Machine-learning estimates, not calculations

formula  functional  remark  ideal work of separation [J/m²]
hexagonal NbN (10-10) covered by SrAg₅ (0001)  estimated r²SCAN+rVV10  -  1.91
V₃Si (100) covered by TiAl₃ (101)  estimated r²SCAN+rVV10  -  3.95
Sb(0001) on BaO-ended BaTiO3(001) (cubic perovskite structure)  estimated r²SCAN+rVV10  this method failed a lab check: a work of adhesion's change between two substrates  0.38
MgPd (111) covered by CoGa (111)  estimated r²SCAN+rVV10  -  3.12